ML-r2SCAN gives cubic UFe3B in Pm-3m, #221 an absorptance averaged over the solar spectrum in the opaque limit of 42.1 %.

ML-r2SCAN gives hexagonal Ta2RhGa3 in P6_3/mmc, #194 an ε2 at 1 eV excluding the intraband (Drude) term of 34.4.

ML-r2SCAN gives monoclinic Ba5Ni3Pd5Au2 in C2/m, #12 a Q_LSP (−ε′/ε″) at 633 nm of 0.03.

ML-r2SCAN predicts that hexagonal CrCsP2 in P6_3/mmc, #194 has a magnitude of the spin polarisation P at the Fermi energy of 17.2 %.

ML-r2SCAN gives monoclinic Mg4Cu2Al3 in C2/m, #12 a daylight transmission at 10 nm thickness of 15.2 %.

ML-r2SCAN predicts that Mn6Co2Cu2Ge7 in Cmme has a magnitude of the spin polarisation P at the Fermi energy of 1.6 %.

ML-r²SCAN+rVV10 shifted to the HSE06 gap predicts that alpha-Tb2S3 (remark: 4f levels left out) has an estimated offset of the absorption onset above the band gap of 0.715 eV.

ML-r2SCAN gives MnRh3S4 in P-43m a spin polarisation of the current of 20 %.

ML-r2SCAN gives Fe2Te in C2/m a formation energy per atom including spin-orbit coupling of 0.02 eV atom⁻¹.

ML-r²SCAN+rVV10 with HSE06 band edges gives MnPt (101) on top of InGaZnO4 (11-20) (remark: this method failed a lab check) a p-type Schottky barrier height of 2.77 eV.

ML-r2SCAN predicts that monoclinic Dy6B3Se2 in C2/m, #12 has a C33 of 121 GPa.

ML-r2SCAN gives monoclinic YCuAl11 in C2/m, #12 a Fermi-level DOS including spin-orbit effects of 0.407 per eV per atom.

ML-r2SCAN predicts that rhombohedral VFe4Cu10Si5 in R-3m, #166 has a DOS spin polarization at EF of -8 %.

ML-r2SCAN predicts that orthorhombic Ag2Sn3 in Imma, #74 has an ε2 at 1.5 eV excluding the intraband (Drude) term of 30.4.

ML-r2SCAN predicts that rhombohedral Ca2FeO2Cl in R-3m, #166 has a mean polar LO phonon energy of 45.6 meV.

ML-r2SCAN gives tetragonal Mg2CuAg in P4/mmm, #123 an ε2 at 1.5 eV excluding the intraband (Drude) term of 14.7.

ML-r2SCAN gives Hf4Si2Sn2GeO6 in P21 a magnetic moment per atom of 0.000 μB/atom.

ML-r2SCAN gives rhombohedral Sn4Ir2Au in R-3m, #166 an ωp,min of 3.72 eV.

ML-r2SCAN predicts that monoclinic Sr3Pd4In2 in C2/m, #12 has an ε2 at 1.25 eV excluding the intraband (Drude) term of 15.1.

ML-r²SCAN+rVV10 gives orthorhombic OsI2Cl2 in Cmmm, #65 an estimated lowest direct bandgap of 0.75 eV.

ML-r2SCAN gives triclinic CsCoHfS3 in P-1, #2 a ΔE to next CB (same spin) of 0.12 eV.

ML-r²SCAN+U predicts that trigonal BiNiCrO6 in P-31c, #163 has a r.m.s. Fermi speed of 1.85 ×10⁵ m/s.

ML-r2SCAN gives triclinic AgGeIrCl4F3 in P-1, #2 a C13 of 14 GPa.

ML-r2SCAN gives LaYMg14 in Amm2 an ε2 at 5 eV excluding the intraband (Drude) term of 1.86.

ML-r2SCAN gives hexagonal BiIrF8 in P-6m2, #187 a maximum effective transverse piezoelectric coefficient e31,f of 0.302 C m⁻².

ML-r²SCAN+rVV10 shifted to the HSE06 gap predicts that monoclinic B2H8Cl6CaNZr in P2_1/c, #14 has a birefringence Δn at 589 nm of 0.030.

ML-r²SCAN shifted to the HSE06 gap predicts that LiPdIrH6 in Fmmm has an estimated offset of the absorption onset above the band gap of 0.656 eV.

ML-r2SCAN gives a neutral gallium vacancy defect (Vac_Ga) in orthorhombic Ag3GaSiO5 in Pna2_1, #33 (Ga-rich regime) a total moment difference (final − initial) of 1.33 μB.

ML-r2SCAN gives double perovskite NaCa2IO6 an estimated direct gap Eg,dir with spin-orbit coupling included of 3.91 eV.

ML-r2SCAN predicts that rhombohedral Sc2Al5B2 in R-3m, #166 has a vibrational Helmholtz energy A_vib at 1000 K of -234 meV/atom.

ML-r²SCAN+rVV10 gives triclinic La8SbAs3Te4 in P1, #1 an electrical resistivity times electron mean free path (ρ·λ) for transport along the best axis of 25.6 ×10⁻¹⁶ Ω m².

ML-r2SCAN predicts that La2Mg3Ir2Al in Cm has a daylight transmission at 10 nm thickness of 24.8 %.